Surrogate-model predictions

Calculations on La(111) on ZrSi(210) (FeB structure) with ML-r2SCAN+rVV10 (remark: this method has passed no lab check, and failed one on pairs that react) yield a work of separation of 2.3 J/m².
Calculations on CaAgAs(10-10) deposited on CuBSe2(101) with ML-r2SCAN+rVV10 yield a work of separation of 1.3 J/m².